Surrogate-model predictions

* θ-aluminium oxide, defect pair of a substitutional Si impurity at the Al site and a substitutional Ti impurity at the Al site: estimated HSE06 (remark: shallow levels aren't counted) trap level Et − Ev (+2/+1) 3.09 eV
* monoclinic HfO2 (space group P21/c), B on Hf's site next to Y on Hf's site: estimated HSE06 (remark: shallow levels aren't counted) trap level Et − Ev (-2/-3) 5.57 eV